formula; functional; interface energy [J/m²]
interface between RhGe and AlSb (110); ML-r2SCAN; 0.36
interface between MoSi2 and β-Ga2O3 (001); ML-r2SCAN; 1.72
interface between FeB4 and 4H-SiC (000-1); ML-r2SCAN; 1.89
interface between Y2C and CdSe (000-1); ML-r2SCAN; -2.37